Estimates, from a fitted model

For each compound: ML-estimated direct gap [eV]; ML-estimated thermal conductivity κ [W/(m K)]; ML-estimated Debye temperature θ_D [K]
BaKAsS4 3.03 1.1 200
Cu3S4I 1.97 1.5 250
Ag3As0.06Sb0.94S3 1.93 0.29 130
RhSi3As3 1.38 8 420
LaCO3 5.70 2.3 390
HoLi3S3 3.98 2.6 380
Ce2Be3P4 0.84 4.6 410
Ge0.68Sn0.32S 1.44 1.0 250
Ge0.41Sn0.59S 1.39 0.9 230
Au2Cs3F9 4.14 0.9 140
Sn0.9In0.1S 1.29 0.74 220
Rb4Ba2As2Pd3S12 2.26 0.8 190
In0.2SSn0.8 1.46 0.8 220
Sr2BiNbO6 3.34 1.2 360
Ca2TaN3 3.20 4.8 390
InCsO2 3.79 3.0 250